Rb2PuScSb4S10 (space group #4), at T = 300 K by ML-r²SCAN+rVV10 -> isotopically pure lattice thermal conductivity 0.70 W/(m K)
LuScGa2O6 (space group Pmn21) by ML-DFT-HSE06 (remark: without LO-TO splitting) -> highest zone-center phonon frequency 703 cm⁻¹
Ce8Gd2O19 (space group P-4m2) by ML-r²SCAN+U -> hole mass 2.73 m_e
H11C10Br3O3 (space group #44) by ML-r²SCAN+rVV10 -> predicted band gap 3.54 eV
a-Fe75B16Ti9 by ML-DFT-r2SCAN (remark: a learned potential made the glass) -> density 7.09 g/cm³
Ba3In(BO3)3 (space group #148) by ML-DFT-r2SCAN -> static dielectric constant 10.5
Fe7Ge5O18 (space group #1) by ML-r²SCAN+U -> hole mass 27.9 m_e
Sr8Al4Ga10Rh2O31 (space group #160) by ML-DFT-HSE06 -> predicted band gap 3.21 eV
C3GeO8 (space group #3) by ML-DFT-HSE06 -> static dielectric constant 5.34
Nb2GaC (space group #194), migration of the Nb vacancy, path: the easiest by ML-r²SCAN on a learned potential's paths -> migration barrier 3.77 eV
K2TaSbO6 (space group #146), W substitutional on K (W_{K}) by ML-DFT-HSE06 (remark: further charges may be stable) -> transition level above valence band (0/-1) 4.10 eV
a-SiO2/(Sr,Yb)Ox/a-HfO2 (Sr:Yb = 75:25 in the interlayer) by ML-DFT-r2SCAN (remark: a learned potential made the glass; this method failed a lab check; the HfO2 is largely crystalline) -> threshold shift -0.976 V
NdBiHf2O7 (space group #9), at T = 300 K by ML-DFT-r2SCAN -> isotopically pure lattice thermal conductivity 1.19 W/(m K)
Cs2RbLiHfSiS4 (space group #11) by ML-DFT-PBEsol -> shear modulus 8.9 GPa
Ti5PdBi3(11-20) (space group #193) by ML-r²SCAN+rVV10 -> surface energy 1.26 J/m²
GaP–In0.3125Ga0.6875P heterointerface, (001) orientation, at the in-plane lattice constant of GaAs by ML-HSE06+SOC (remark: this method failed a lab check) -> electron barrier from the first layer into the second 0.24 eV
Sr6FeRh3O12 (space group R32) by ML-r²SCAN+U -> hole mass 7.5 m_e
monolayer MoSSe (S side down) on Ru(0001) by ML-r²SCAN+rVV10 -> unrelaxed work of separation 1.68 J/m²
NaInGeTe4 (space group I-4) by ML-r²SCAN+rVV10 -> shear modulus 8.1 GPa
amorphous Si35Ga8S42Te15 by an ML model of a learned potential -> density 2.64 g/cm³
SrTiO3(100) (space group #62), from the bulk band edges by ML-r²SCAN+U -> ionization potential 6.59 eV
1L PbI2 supported on In(101) by ML-r²SCAN+rVV10 -> unrelaxed work of separation 0.26 J/m²
ScSb3Te6 (space group #166), Te_{i} migration, path: the easiest by ML-r²SCAN+rVV10 on a learned potential's paths -> migration barrier 0.28 eV
AlO4(110) (space group #124) by ML-DFT-r2SCAN -> adsorption energy of S by r2SCAN 0.32 eV